Estimates, from a fitted model

Columns: ML-estimated forbidden gap [eV]; ML-estimated Debye temperature Θ_D [kelvins]; ML-estimated shear modulus [GPa]
C2FeMn6N7 [P21212] is 2.11, 462, 49
gadolinium scandium sulfide Gd0.7Sc1.3S3 is 1.89, 341, 40
AgIrPtSe4 [Fd-3m] is 0.53, 177, 25
InOsS is 0.75, 277, 62
Ba1.724H2.447Br0.04Cl0.96 is 3.20, 244, 19
ZrS0.22O0.78Se is 2.04, 325, 44
Bi4Si1.34Ge1.66O12 is 3.85, 337, 44
NbO7S2Tl is 3.45, 262, 19
calcium cadmium tungsten oxide Ca2CdWO6 is 3.47, 415, 62
lanthanum gadolinium chloride La0.02Gd0.98Cl3 is 5.67, 225, 16
Ni(SbTe2)2 is 0.18, 165, 18
rubidium platinum oxide Rb2Pt6O13 is 1.37, 297, 53
B2Cs2PdSSe4 is 1.77, 138, 7.3
Cl2NaO4Y3 is 5.93, 378, 38
silver aluminum gallium oxide AgAl0.33Ga0.67O2 is 2.62, 405, 57
Na2Sr0.97Ca0.03V4O12 [P4/nbm] is 2.90, 369, 24
indium gallium selenide In0.87Ga0.13Se is 1.37, 178, 16
Br2Ca2Cu2O6Te is 1.98, 295, 25
sodium lithium thallium oxide NaLi4TlO4 is 3.12, 435, 43
SbCl is 1.53, 148, 7.6
B3NaSe6Sr is 2.69, 179, 10
CaGe2P2 is 1.01, 377, 43
tin aluminum oxide Sn0.66Al0.34O2 is 4.27, 626, 110
In0.3Ga0.7As0.6P0.4 is 1.59, 327, 41
Cu1.2Ni0.8BrNO3 is 2.25, 244, 18
bismuth manganese zinc oxide BiMn0.99Zn0.01O3 is 0.94, 335, 53
Li0.3Cs0.7AsSe2 is 1.61, 146, 8
Cr4Mg3P6O24 is 3.10, 623, 66
AgAs4B3Sr is 1.01, 305, 36
Se0.97Te0.03 is 1.77, 153, 10
K0.05Li1.95In2SiS6 is 3.61, 277, 18
cobalt copper oxide Co2Cu3O6 is 1.23, 415, 55